# A fitted model's guesses for materials that may not exist (not calculations)

When amorphous 82SnO2-18ZrO2 (mol%) is calculated with ML-DFT-r2SCAN (remark: a learned potential made the glass), the static dielectric constant is 15.7.
We ran ML-DFT-r2SCAN on amorphous S24Se76 (remark: a learned potential made the glass) and found that its static dielectric constant is 7.00.
When amorphous W65Ba29Al6 oxide is calculated with ML-DFT-r2SCAN (remark: a learned potential made the glass), the static dielectric constant is 10.1.
We ran ML-DFT-r2SCAN on amorphous 29.9Al2O3-50.6SiO2-19.5ZrO2 (mol%) (remark: a learned potential made the glass) and found that its static dielectric constant is 7.7.
When a-Mo76N24 (mass density 2.207 g cm⁻³) is calculated with ML-DFT-r2SCAN (remark: a learned potential made the glass), the static dielectric constant is 17.3.
When amorphous 71.8GeO2-28.2Al2O3 (mol%) is calculated with ML-DFT-r2SCAN (remark: a learned potential made the glass), the static dielectric constant is 7.8.
We ran ML-DFT-r2SCAN on amorphous Ba72Zr18Zn10 oxide (remark: a learned potential made the glass) and found that its static dielectric constant is 17.5.
We ran ML-DFT-r2SCAN on amorphous 70.9La2O3-29.1TeO2 (mol%) (remark: a learned potential made the glass) and found that its static dielectric constant is 23.3.
We ran ML-DFT-r2SCAN on a-Al0.44Si0.27Sr0.17Hf0.12O1.092N0.345 (remark: a learned potential made the glass) and found that its static dielectric constant is 10.0.
When amorphous 63SiO2-30.8B2O3-6.2K2O (mol%) is calculated with ML-DFT-r2SCAN (remark: a learned potential made the glass), the static dielectric constant is 4.27.
When amorphous Al92Bi5Si3 oxide is calculated with ML-DFT-r2SCAN (remark: a learned potential made the glass), the static dielectric constant is 9.1.
We ran ML-DFT-r2SCAN on amorphous Hf55Na34Nb11 oxide (remark: a learned potential made the glass) and found that its static dielectric constant is 15.5.
We ran ML-DFT-r2SCAN on amorphous 88.3SnO2-11.7B2O3 (mol%) (remark: a learned potential made the glass) and found that its static dielectric constant is 13.1.
When a-Al0.8Hf0.2O0.8N0.533 is calculated with ML-DFT-r2SCAN (remark: a learned potential made the glass), the static dielectric constant is 12.0.
When amorphous Si62H38 at 2.182 g/cm³ is calculated with ML-DFT-r2SCAN (remark: a learned potential made the glass), the static dielectric constant is 12.9.
When a-Si0.41Zr0.32P0.27O1.067N0.712 is calculated with ML-DFT-r2SCAN (remark: a learned potential made the glass), the static dielectric constant is 11.0.